Surrogate-model predictions

Q: What does surrogate r2SCAN+rVV10 give for Na3Sb(0001) [P63/mmc] with a VIr3(100) [Pm-3m] overlayer (remark: this method failed a lab check: work of separation)?
A: The work of separation is 1.62 J/m².

Q: What does surrogate r2SCAN+rVV10 give for F-43m CdSe(100) on R-3m CaGa2As2(11-20)?
A: The work of separation is 0.69 J/m².

Q: What does surrogate r2SCAN+rVV10 give for a film of Os(0001) on Y2SiO5(−111) (X2 oxyorthosilicate structure) (remark: this method failed a lab check: a work of adhesion's change between two substrates)?
A: The work of separation is 1.3 J/m².

Task: estimate the surrogate r2SCAN+rVV10 result for Pnma PdSi(101) on Pm-3m ZrRu(111).
Answer: work of separation 4.07 J/m²

Q: What does surrogate r2SCAN+rVV10 give for CaMg2As2(10-11) [P-3m1] with a Hf2Ge(101) [I4/mcm] overlayer (remark: this method failed a lab check: work of separation)?
A: The work of separation is 1.44 J/m².

Q: What does surrogate r2SCAN+rVV10 give for TiPtGe(110) [F-43m] with a SiC(100) [F-43m] overlayer?
A: The work of separation is 4.39 J/m².

Task: estimate the surrogate r2SCAN+rVV10 result for La2O2Se(0001) [P-3m1] with a NbPd3(112) [I4/mmm] overlayer (remark: this method failed a lab check: work of separation).
Answer: work of separation 1.71 J/m²

Task: estimate the surrogate r2SCAN+rVV10 result for CoSn(0001) [P6/mmm] with a Ti2O(0001) [P-3m1] overlayer.
Answer: work of separation 5.23 J/m²

Task: estimate the surrogate r2SCAN+rVV10 result for Y5Ge3(0001) [P63/mcm] with an YAg(111) [Pm-3m] overlayer.
Answer: work of separation 2.42 J/m²

Q: What does surrogate r2SCAN+rVV10 give for SrP(10-10) [P-62m] with a Ti3B4(001) [Immm] overlayer (remark: this method failed a lab check: work of separation)?
A: The work of separation is 1.63 J/m².

Task: estimate the surrogate r2SCAN+rVV10 result for Fm-3m Cu(110) on P21/m TiS3(001) (remark: this method failed a lab check: work of separation).
Answer: work of separation 1.49 J/m²

Q: What does surrogate r2SCAN+rVV10 give for Hf2Si(001) [I4/mcm] with a LaRh(010) [Cmcm] overlayer?
A: The work of separation is 2.9 J/m².

Q: What does surrogate r2SCAN+rVV10 give for TaRu(101) [P4/mmm] with a Ti6O(0001) [P-31c] overlayer?
A: The work of separation is 4.65 J/m².

Q: What does surrogate r2SCAN+rVV10 give for CsCuO(110) [Cmcm] with a HoS(100) [Fm-3m] overlayer (remark: this method failed a lab check: work of separation)?
A: The work of separation is 0.56 J/m².

Q: What does surrogate r2SCAN+rVV10 give for Fm-3m TiN(100) on I-42m Ag2BaGeS4(001) (remark: this method failed a lab check: work of separation)?
A: The work of separation is 0.78 J/m².

Q: What does surrogate r2SCAN+rVV10 give for Ca3WO6(010) [P21/c] with a SnS2(0001) [P-3m1] overlayer?
A: The work of separation is 0.4 J/m².

Q: What does surrogate r2SCAN+rVV10 give for Ti2AlC(0001) [P63/mmc] with an Ag2F(01-11) [P-3m1] overlayer?
A: The work of separation is 4.15 J/m².

Q: What does surrogate r2SCAN+rVV10 give for Ca2SiO4(100) [Pnma] with a CaMg2As2(10-11) [P-3m1] overlayer?
A: The work of separation is 1 J/m².

Task: estimate the surrogate r2SCAN+rVV10 result for TiAl(101) on TaB(101) (CrB structure) (remark: this method has passed no lab check, and failed one on pairs that react).
Answer: work of separation 4 J/m²

Q: What does surrogate r2SCAN+rVV10 give for HfGeTe4(010) [Cmc21] with a Rh(111) [Fm-3m] overlayer (remark: this method failed a lab check: work of separation)?
A: The work of separation is 1.69 J/m².

Task: estimate the surrogate r2SCAN+rVV10 result for PdTe2(0001) [P-3m1] with a RuB2(100) [Pmmn] overlayer.
Answer: work of separation 1.55 J/m²

Q: What does surrogate r2SCAN+rVV10 give for Pm-3n Nb3Sn(110) on P2/c ScNbO4(010) (remark: this method failed a lab check: work of separation)?
A: The work of separation is 1.85 J/m².

Q: What does surrogate r2SCAN+rVV10 give for Ti6O(0001) [P-31c] with a PtCoO2(0001) [R-3m] overlayer?
A: The work of separation is 7.81 J/m².

Task: estimate the surrogate r2SCAN+rVV10 result for NiAl(111) [Pm-3m] with a BaNbO3(100) [Pm-3m] overlayer.
Answer: work of separation 2.14 J/m²

Q: What does surrogate r2SCAN+rVV10 give for SiC(111)B [F-43m] with a WTe2(001) [Pmn21] overlayer (remark: this method failed a lab check: work of separation)?
A: The work of separation is 0.78 J/m².

Task: estimate the surrogate r2SCAN+rVV10 result for Bi2Al4O9(010) [Pbam] with a LaGaO3(100) [Pnma] overlayer.
Answer: work of separation 0.63 J/m²

Task: estimate the surrogate r2SCAN+rVV10 result for SrHfO3(101) [Pnma] with a BaSnO3(100) [Pm-3m] overlayer.
Answer: work of separation 3.1 J/m²

Task: estimate the surrogate r2SCAN+rVV10 result for GeTe(100) [Fm-3m] with a Ca3SnO(100) [Pm-3m] overlayer.
Answer: work of separation 0.94 J/m²

Q: What does surrogate r2SCAN+rVV10 give for Mg2Ge(111) [Fm-3m] with a Sr(10-11) [P63/mmc] overlayer (remark: this method failed a lab check: work of separation)?
A: The work of separation is 0.94 J/m².

Task: estimate the surrogate r2SCAN+rVV10 result for HfO2(100) [Pca21] with a Mo5Si3(100) [I4/mcm] overlayer (remark: this method failed a lab check: work of separation).
Answer: work of separation 1.91 J/m²

Q: What does surrogate r2SCAN+rVV10 give for P63/m Nb3Te4(10-10) on P63/mmc C(0001)?
A: The work of separation is 0.57 J/m².

Q: What does surrogate r2SCAN+rVV10 give for HfS3(001) [P21/m] with a TiS3(101) [P21/m] overlayer?
A: The work of separation is 0.26 J/m².